Estimated by a model fitted to DFT

surrogate HSE06 hybrid DFT run on HfO2 in Pca21, As on Hf's site next to Sn on Hf's site finished: association energy for As_Hf′ + Sn_Hf^{×} -> (As_Hf-Sn_Hf)′ (positive if bound) = 0.22 eV